Properties predicted by machine learning for materials that may not exist (not first-principles results):

With ML-r²SCAN, we obtain for a dilute Mo solute in Hf (space group P63/mmc) an E_sol relative to the pure solute element of 1.2 eV.